Surrogate-model predictions

{"compound": "film of RuAl(110) on Ta-ended TaB2(0001)", "method": "estimated r2SCAN+rVV10", "remark": "this method has passed no lab check, and failed one on pairs that react", "work of separation [J/m²]": 5.3}
{"compound": "orthorhombic Ir2Si(100)/cubic HfMo2(110) interface", "method": "estimated r2SCAN+rVV10", "work of separation [J/m²]": 6}
{"compound": "Pnma PdSi(011) on P-3m1 MgAl2C2(0001)", "method": "estimated r2SCAN+rVV10", "remark": "this method failed a lab check: work of separation", "work of separation [J/m²]": 2.1}
{"compound": "Cmcm ZrGe2(001) on I4/mcm Ta2B(101)", "method": "estimated r2SCAN+rVV10", "work of separation [J/m²]": 3.5}
{"compound": "Im-3m Li(110) on P42/m La2Pd2O5(100)", "method": "estimated r2SCAN+rVV10", "remark": "this method failed a lab check: work of separation", "work of separation [J/m²]": 2}
{"compound": "trigonal Ta2C(0001)/cubic ScNi2(111) interface", "method": "estimated r2SCAN+rVV10", "work of separation [J/m²]": 5.2}
{"compound": "hexagonal Pd2Si(0001)/hexagonal Sr(0001) interface", "method": "estimated r2SCAN+rVV10", "work of separation [J/m²]": 2.1}
{"compound": "film of Ba(110) on W2C(101)", "method": "estimated r2SCAN+rVV10", "remark": "this method has passed no lab check, and failed one on pairs that react", "work of separation [J/m²]": 2.2}
{"compound": "orthorhombic ScSi(001)/cubic NiAl(110) interface", "method": "estimated r2SCAN+rVV10", "work of separation [J/m²]": 2.5}
{"compound": "monoclinic TaON(100)/orthorhombic Ba2ZnBi2(010) interface", "method": "estimated r2SCAN+rVV10", "work of separation [J/m²]": 1}
{"compound": "Fd-3m SrPd2(100) on P63/mmc AlTi4N3(0001)", "method": "estimated r2SCAN+rVV10", "work of separation [J/m²]": 3.4}
{"compound": "cubic Ir(111)/tetragonal AgInSe2(103) interface", "method": "estimated r2SCAN+rVV10", "remark": "this method failed a lab check: work of separation", "work of separation [J/m²]": 2.1}
{"compound": "film of CuPd(110) on layered boron nitride-type BN(0001)", "method": "estimated r2SCAN+rVV10", "remark": "this method failed its lab check", "work of separation [J/m²]": 0.5}
{"compound": "tetragonal MoO2(101)/rhombohedral MoS2(0001) interface", "method": "estimated r2SCAN+rVV10", "remark": "this method failed a lab check: work of separation", "work of separation [J/m²]": 0.7}
{"compound": "tetragonal TaP(101)/tetragonal LaSF(001) interface", "method": "estimated r2SCAN+rVV10", "remark": "this method failed a lab check: work of separation", "work of separation [J/m²]": 1}
{"compound": "cubic Nb3Pt(110)/orthorhombic Ca2SiO4(010) interface", "method": "estimated r2SCAN+rVV10", "remark": "this method failed a lab check: work of separation", "work of separation [J/m²]": 1.6}
{"compound": "film of CoAl(110) on MgWO4(010)", "method": "estimated r2SCAN+rVV10", "remark": "this method failed a lab check: a work of adhesion's change between two substrates", "work of separation [J/m²]": 0.8}
{"compound": "Pt3Sn(111) on PdSi(011) (MnP structure)", "method": "estimated r2SCAN+rVV10", "remark": "this method has passed no lab check, and failed one on pairs that react", "work of separation [J/m²]": 3}
{"compound": "tetragonal Zr2Ni(211)/orthorhombic PtSi(101) interface", "method": "estimated r2SCAN+rVV10", "work of separation [J/m²]": 4}
{"compound": "orthorhombic YGe(001)/hexagonal MgB2(10-10) interface", "method": "estimated r2SCAN+rVV10", "work of separation [J/m²]": 2.6}
{"compound": "Fm-3m Al(100) on P63/mmc Ti(10-10)", "method": "estimated r2SCAN+rVV10", "work of separation [J/m²]": 3.6}
{"compound": "hexagonal LaCu2(10-11)/cubic Cr(110) interface", "method": "estimated r2SCAN+rVV10", "work of separation [J/m²]": 2.7}
{"compound": "cubic Mo3Si(100)/tetragonal CuBSe2(110) interface", "method": "estimated r2SCAN+rVV10", "remark": "this method failed a lab check: work of separation", "work of separation [J/m²]": 2.1}
{"compound": "P63/mmc PtSb(10-10) on F-43m CdS(100)", "method": "estimated r2SCAN+rVV10", "remark": "this method failed a lab check: work of separation", "work of separation [J/m²]": 0.6}
{"compound": "cubic Bi2Ir2O7(100)/cubic MnSe(100) interface", "method": "estimated r2SCAN+rVV10", "remark": "this method failed a lab check: work of separation", "work of separation [J/m²]": 1.2}
{"compound": "Fm-3m Pd(111) on Cmcm Pd3S(001)", "method": "estimated r2SCAN+rVV10", "work of separation [J/m²]": 2.6}
{"compound": "trigonal PtS2(0001)/cubic ScPdSb(110) interface", "method": "estimated r2SCAN+rVV10", "work of separation [J/m²]": 1.1}
{"compound": "rhombohedral Sb(0001)/hexagonal Ti(0001) interface", "method": "estimated r2SCAN+rVV10", "work of separation [J/m²]": 1.9}
{"compound": "hexagonal Os(0001)/orthorhombic Ru5Si3(100) interface", "method": "estimated r2SCAN+rVV10", "work of separation [J/m²]": 5.1}
{"compound": "Cmcm YSi(001) on Fm-3m Rh(110)", "method": "estimated r2SCAN+rVV10", "work of separation [J/m²]": 4.1}
{"compound": "orthorhombic Ni3B(001)/monoclinic TiO(201) interface", "method": "estimated r2SCAN+rVV10", "work of separation [J/m²]": 3.4}
{"compound": "hexagonal Ho(10-10)/cubic ZrRu(110) interface", "method": "estimated r2SCAN+rVV10", "work of separation [J/m²]": 3.3}